Machine-learning estimates, not calculations

V3Sb (100) [Pm-3n] covered by ZrTe2 (0001) [P-3m1] by ML-estimated r2SCAN+rVV10 → ideal work of separation 1.5 J m⁻²
Cr (110) [Im-3m] covered by Ta (110) [Im-3m] by ML-estimated r2SCAN+rVV10 → ideal work of separation 4.3 J m⁻²
BaCu2Se2 (100) [Pnma] covered by Ti2GaC (0001) [P6_3/mmc] by ML-estimated r2SCAN+rVV10 (remark: this method failed a lab check: work of separation) → ideal work of separation 3.4 J m⁻²
GeTe (100) [Fm-3m] covered by VB2 (10-12) [P6/mmm] by ML-estimated r2SCAN+rVV10 (remark: this method failed a lab check: work of separation) → ideal work of separation 2.4 J m⁻²
NaInS2 (10-11) [R-3m] covered by Mo3B2 (110) [P4/mbm] by ML-estimated r2SCAN+rVV10 (remark: this method failed a lab check: work of separation) → ideal work of separation 2.2 J m⁻²
NbO (100) [Pm-3m] covered by Cu3Al (001) [Pmmn] by ML-estimated r2SCAN+rVV10 → ideal work of separation 3.2 J m⁻²
Gd2BiO2 (001) [I4/mmm] covered by LaGa2 (10-12) [P6/mmm] by ML-estimated r2SCAN+rVV10 → ideal work of separation 2.2 J m⁻²
PdSb2 (110) [Pa-3] covered by Ir2Si (010) [Pnma] by ML-estimated r2SCAN+rVV10 → ideal work of separation 2.7 J m⁻²